However they are worded, all statements below give machine-learned estimates of the named method's results, not calculations or measurements. Some random noise has been added.

The segregation energy for the Sr (fcc)/Si(111) heterointerface hosting interstitial Zn (remark: an idealized interface), according to surrogate r2SCAN, is about -2.7 eV.
Our surrogate r2SCAN estimate of the best-site segregation energy for an interface between YNi (relaxed from COD 2106095) and Si(001) containing Te substituting for Si (remark: an idealized interface) is -1.92 eV.
We report the surrogate r2SCAN energy of segregation (dopant at the optimal interface site minus dopant in the semiconductor) for Zn on a host lattice site at the interface that SiGe(001) forms with NiGe (MnP type) (remark: an idealized interface) as -1.16 eV.
With surrogate r2SCAN, the segregation energy per dopant atom for the amorphous Al0.8Y0.2O1.5/Ge(001) heterointerface hosting a single Cl interstitial (remark: an idealized interface; a learned potential made the glass) is about -4.05 eV.
The surrogate r2SCAN segregation energy per atom (most stable interface position minus a position inside the semiconductor) for the Ca5Ge3/Si(001) heterointerface hosting substitutional Ge (remark: an idealized interface) is -0.03 eV.
With the surrogate r2SCAN functional, the dopant segregation energy (positive if the dopant prefers the semiconductor interior to every interface site) for an interstitial vanadium atom placed at the YSb-on-Si(111) interface (remark: an idealized interface) works out to about -1.35 eV.
Evaluating the segregation energy (minimum dopant energy over interface sites minus its energy within the semiconductor) for an interstitial Fe atom at the V3Pd/Si(110) interface (remark: an idealized interface) with surrogate r2SCAN gives about -1.9 eV.
Surrogate r2SCAN predicts the bulk-to-interface transfer energy (dopant energy at the best interface site minus that in the semiconductor) for substitutional Be on the Si site placed at the amorphous Sc0.8Y0.2O1.5-on-Si(001) interface (remark: an idealized interface; a learned potential made the glass) to be -0.7 eV.
For the H_i defect at the plane of contact between Cr and SiGe(001) (remark: an idealized interface), we find the surrogate r2SCAN segregation energy (minimum dopant energy over interface sites minus its energy within the semiconductor) to be about -1.4 eV.
For the segregation energy (dopant energy at the best interface site minus that inside the semiconductor) of the amorphous Al0.5Ca0.5O0.91N0.23/Si3Ge(001) heterointerface hosting an extra Co atom between lattice sites (remark: an idealized interface; a learned potential made the glass), surrogate r2SCAN yields -0.8 eV.
According to surrogate r2SCAN, the interface segregation energy for the C interstitial located at the SiGe(001)/VSi2 boundary (remark: an idealized interface) equals -2.47 eV.
The predicted segregation energy (best interface site versus semiconductor bulk, negative values favour pile-up) for a single C atom replacing Si at the plane of contact between Hf (hcp) and Si(110) (remark: an idealized interface), using surrogate r2SCAN, is -0.5 eV.
System: an extra Hf atom between lattice sites at the Ru (hcp)/Ge(001) interface (remark: an idealized interface); functional: surrogate r2SCAN; dopant segregation energy: -2.5 eV.
